All results below come from a machine-learned surrogate that estimates what the named method would give; none is a calculation or measurement. Some random noise has been added.

Note that the ML-estimated HSE06 association energy (neutral pair from neutral constituents, positive if bound) for the (F(i)–Au(Si)) defect complex in zinc-blende Si0.5Ge0.5 (F-43m, no. 216, ordered alloy) is 1.02 eV.
Result for H on Ge's site next to interstitial O in zinc-blende SiGe (F-43m, an ordered alloy), ML-estimated HSE06 level, binding energy (positive if they attract) (between neutral defects): about 2.4 eV.
Note that the ML-estimated HSE06 total neutral-cluster binding energy for a single SeMgV defect in elemental silicon-I is about 5.23 eV.
Applied to Ir(001) on LiF(110) (rock salt structure) with 4.5e14 F atoms per square centimetre trapped beneath the film (remark: this method failed a lab check: a work of adhesion's change between two substrates), ML-estimated r²SCAN+rVV10 gives the relaxed work of separation as 1.0 J m⁻².
Result for Zn on a lattice site adjacent to Ga on a lattice site in Ge (germanium), ML-estimated HSE06 level, binding energy of the complex (neutral defects, > 0 is attractive): 0.52 eV.
The ML-estimated HSE06 total neutral-cluster binding energy for a vacancy with two S and one Zn on neighbouring lattice sites in α-germanium is 5.32 eV.
The predicted relaxed interfacial work of separation for Mo(110) on ZrC(110) (rock salt structure) with 3.2 Cl atoms per square nanometre trapped beneath the film (remark: this method has passed no lab check, and failed one on pairs that react), using ML-estimated r²SCAN+rVV10, is 2.52 J m⁻².
Estimated film-substrate work of separation (including relaxation, with the impurity remaining on the surface where it is more stable) for Re(0001)/AlN(11-20) (wurtzite structure) with 12.5 atoms/nm² of Cl between film and substrate (remark: not checked against measurements) (ML-estimated r²SCAN): 0.64 J m⁻².
The table lists the ML-estimated HSE06 binding energy (cost of moving the two defects far apart, all species neutral) for an adsorbed C atom immediately neighbouring the Ag adatom in 1L-MoTe2 as 0.4 eV.
We consider substitutional Br on the O site complexed with Na in an interstitial position in InGaZnO₄ (P2/m, #10, an ordered alloy), for which the ML-estimated HSE06 E_b for neutral defects (positive if bound) is -0.36 eV.
With ML-estimated r²SCAN, the work of adhesion (energy per area to part the interface into relaxed surfaces, leaving the impurity where the energy is lower) for Pd(001) on In2O3(110) (bixbyite structure) with F at a dose of 1.2e15 cm^-2 trapped beneath the film (remark: not checked against measurements) is about 0.9 J m⁻².
Our ML-estimated HSE06 estimate of the binding energy Eb for neutral defects (positive = bound) for a W–Sr defect pair (W_Ca–Sr_Ca) in fluorite CaF2 is about 1.1 eV.
ML-estimated r²SCAN+rVV10 | the Ni(001)-on-PtCoO2(01-12) (delafossite structure) interface carrying 5.1 S atoms per square nanometre (remark: this method has passed no lab check, and failed one on pairs that react) | work of adhesion (energy per area to part the interface into relaxed surfaces, leaving the impurity where the energy is lower) | about 1.3 J m⁻²
The ML-estimated r²SCAN value of the segregation energy for the Bi_Si substitutional defect at an interface site in the Hf2Cu/SiGe(110) stack (remark: an idealized interface) is -1.0 eV.
